Values estimated by a neural network for materials that may not exist (not calculations):

Within an ML model of the study of a defect (r2SCAN+rVV10, against HSE06's band edges), hydrogen in an interstitial position in Ca1 Sc2 Se4 (space group P2/m) (remark: further charges may be stable) is found to have a defect formation energy (DFE) with E_F at the center of the band gap, under defect-favoring growth conditions of 1.39 eV. amorphous germanium-tellurium-selenium (28 at.% Ge, 53 at.% Te and 19 at.% Se) was studied in ML-r2SCAN+rVV10 (remark: a learned potential made the glass), where its volumetric mass density equals 5.10 g cm⁻³. Within ML-DFT-r2SCAN, Hf2Co2Zn (space group Immm) is found to have a bulk modulus of 153 GPa. Within ML-r2SCAN+rVV10, a-Al-Sr-P-O (cation ratio Al:Sr:P = 71:21:8) (remark: a learned potential made the glass) is found to have a modulus of elasticity in tension of 96 GPa.